Rough figures, taken from calculations and perturbed at random.

The value we adopt for the approximate PBE0 binding energy (positive if they attract) (Mg_Si(-2) + Cu_i(-1) → Mg_Si–Cu_i(-3)) of the Cu_i-Mg_Si complex in alpha-quartz silicon(IV) oxide (P3_221, No. 154) (remark: the host may rearrange around Mg_Si–Cu_i(-3); Mg_Si–Cu_i(-3) may not be converged; Mg_Si–Cu_i can rearrange into a lower defect; the host may rearrange around Cu_i(-1)) is -0.41 eV.
Modelling an interfacial Ga_Ge or Ga_Si defect in the Ge/Si(111) heterostructure (1.95 x 10^14 cm^-2) with approximate DFT (r2SCAN), one finds that the energy relative to the main interface site (in place of Si, in the first atomic layer of Si) is 0.2 eV.
Entry for Zn migration by the interstitial mechanism in Sc2O3 (Ia-3, bixbyite, charge 0): approximate hybrid DFT (HSE06) migration barrier (in all three dimensions) = about 0.34 eV.
If you need the migration barrier (in all three dimensions) for Ge migration by the vacancy mechanism in In2O3 (Ia-3, bixbyite, on In's site, paired with a vacancy of In, charge -2), approximate DFT (r2SCAN) gives 2.7 eV.
Next is a trigonal CaCd2Sb2(10-11)/cubic AlSb(110) stack, where approximate r²SCAN+rVV10 puts the work of separation at 0.1 J/m².
When crystalline NbAlN2 on amorphous Al2O3 with 2 O/nm² between them (remark: a learned potential made the glass) is treated with approximate DFT (r2SCAN), the unrelaxed work of separation is 3.50 J/m².
The approximate hybrid DFT (HSE06) result for the transition level above valence band (+2/0) of the F_i-As_Si complex in 4H-carborundum (P6_3mc, No. 186) is 0.06 eV.
Based on approximate dielectric-dependent hybrid + SOC, the electron barrier from the first layer into the second for a β-(AlxGa1−x)2O3 (x = 0.125)/β-Al1.25In0.5Ga0.25O3 heterostructure grown on β-Ga2O3(010) is estimated at -0.1 eV.
Result for Ca on Al's site next to Si on Al's site in alpha-Al2O3 (R-3c), approximate hybrid DFT (HSE06) level, binding energy (positive if they attract) (between neutral defects): about 7.65 eV.
For a system consisting of BN on MoSe2 (remark: this method failed a lab check: barrier for holes), the approximate r²SCAN+rVV10 with HSE06 band edges hole barrier from the lower sheet into the upper is about 1.38 eV.
Next is substitutional Pb on the Ge site at the GaAs/Ge(001) interface (1.55 x 10^14 cm^-2), where approximate DFT (r2SCAN) puts the shift of the band offsets (GaAs less Ge) at about 0.05 eV.
In this work, the transition level above valence band (+1/0) for P on Si's site next to a vacancy of Si in HfSiO4 (I41/amd) (remark: P_Si–v_Si(+1) can rearrange into a lower defect; P_Si–v_Si can rearrange into a lower defect) at the approximate hybrid DFT (HSE06) level is about 1.66 eV.
Turning to the Se_As-O_As complex in ZB gallium monoarsenide (remark: the host may rearrange around O_As–Se_As(0)), the approximate hybrid DFT (HSE06) binding energy (positive if they attract) (between neutral defects) amounts to about 1.35 eV.
We report the approximate DFT (r2SCAN) free energy of segregation to grain boundaries for Ir in the Ti matrix (T = 550 K) as about -0.66 eV.
Based on approximate DFT (r2SCAN), the partition energy (inside AlAs less inside GaAs) for Se in place of As at the interface of AlAs on GaAs(001) (1.56×10¹⁴ per cm²) is estimated at about -0.2 eV.
Within the approximate DFT (r2SCAN) approximation, the binding energy (positive if they attract) (As_Si(+1) + vanadium_Si(+1) → As_Si–vanadium_Si(+2)) for a vanadium-for-Si substitution complexed with an As-for-Si substitution in 4H-carborundum takes the value -0.30 eV.
